Machine-learning estimates, not calculations

When a Mg(10-10)/Hf2Si(101) stack is calculated with ML-predicted r²SCAN+rVV10, the interfacial work of separation is 2.06 J/m2. When Pnma TaVO5(100) on P42/mnm TiO2(101) is calculated with ML-predicted r²SCAN+rVV10, the interfacial work of separation is 0.5 J/m2.